Surrogate-model predictions

- rutile GeO2 (space group P42/mnm), Be on Ge's site next to Y on Ge's site: ML-HSE06 hybrid DFT binding energy of the complex for Be(Ge)′′ + Y(Ge)′ -> (Be(Ge)–Y(Ge))′′′ (positive = bound) -0.5 eV
- beta-Si3N4 (space group P63/m), Ca on Si's site next to S on N's site: ML-HSE06 hybrid DFT binding energy of the complex for Ca(Si)• + S(N)• -> (Ca(Si)–S(N))•• (positive = bound) 1.03 eV